# Estimates from a network trained on simulations for known or invented materials

MgF2(100) (rutile structure) with a CuAu(101) overlayer | ML-r²SCAN+rVV10 (remark: this method failed a lab check) | work of separation 0.34 J/m²